According to ML-r²SCAN, HfZrAsN [P-4m2] has an elastic shear modulus of 90 GPa.
At the ML-r²SCAN level, the La-Ir-Al compound LaIrAl<sub>3</sub> [I4mm, #107] shows an elastic shear modulus of 41 GPa.
At the ML-r²SCAN+rVV10 level, C<sub>15</sub>H<sub>21</sub>N<sub>2</sub>P [P-1, #2] shows an elastic shear modulus of 4.6 GPa.
At the ML-PBEsol level, Pd2 Se4 Te3 Y4 [Cmmm, #65] shows an elastic shear modulus of 22 GPa.
At the ML-r²SCAN level, B2O2S [P63/mcm] shows an elastic shear modulus of 19 GPa.
At the ML-r²SCAN+rVV10 level, tristrontium dibismuthide (Sr<sub>3</sub>Bi<sub>2</sub>) [I-42d, #122] shows an elastic shear modulus of 18 GPa.
According to ML-r²SCAN, H1 La1 Ni2 P1 [Cmcm, #63] has an elastic shear modulus of 63 GPa.
According to ML-r²SCAN, AlZn2Pt3Si2Bi [Imm2] has an elastic shear modulus of 39 GPa.
At the ML-r²SCAN level, the scandium bismuth antimonide Sc<sub>3</sub>BiSb<sub>2</sub> [Immm, #71] shows an elastic shear modulus of 40 GPa.
At the ML-r²SCAN level, Cr2 O14 Pb3 Te1 Zn3 [P321, #150] shows an elastic shear modulus of 21 GPa.
At the ML-r²SCAN level, As4 In1 S7 Ta3 [C2/m, #12] shows an elastic shear modulus of 18 GPa.
According to ML-r²SCAN, As1 S4 Tm5 [Immm, #71] has an elastic shear modulus of 56 GPa.
According to ML-r²SCAN, Ag1 Ge2 La1 S6 [P-1, #2] has an elastic shear modulus of 17 GPa.
According to ML-PBEsol, B2 Be1 Cr1 Si2 Ti3 [F-43m, #216] has an elastic shear modulus of 134 GPa.
According to ML-r²SCAN, the thallium titanium oxide Tl<sub>2</sub>Ti<sub>2</sub>O<sub>7</sub> [P2<sub>1</sub>/m, #11] has an elastic shear modulus of 44 GPa.
According to ML-r²SCAN, the yttrium silicide YSi<sub>3</sub> [I4/mmm, #139] has an elastic shear modulus of 56 GPa.
At the ML-r²SCAN+rVV10 level, BaLiSe2 [R-3m] shows an elastic shear modulus of 12 GPa.
At the ML-r²SCAN+U level, MgMn6Sb2P4O22 [P312] shows an elastic shear modulus of 49 GPa.
At the ML-r²SCAN level, the barium nickel oxide BaNi<sub>2</sub>O<sub>3</sub> [Immm, #71] shows an elastic shear modulus of 60 GPa.
According to ML-r²SCAN, the niobium platinum nitride Nb<sub>5</sub>Pt<sub>3</sub>N [P4/mcc, #124] has an elastic shear modulus of 105 GPa.
According to ML-r²SCAN+rVV10, InNb4Te4P4 [F-43m] has an elastic shear modulus of 31 GPa.
According to ML-r²SCAN+rVV10, Nb6 Si1 Te8 [P-3, #147] has an elastic shear modulus of 49 GPa.
At the ML-r²SCAN+rVV10 level, the La-Sn-Bi compound La<sub>6</sub>SnBi<sub>5</sub> [C2/m, #12] shows an elastic shear modulus of 25 GPa.
According to ML-r²SCAN, Cu1 Ga2 P1 Sr1 [I-4m2, #119] has an elastic shear modulus of 39 GPa.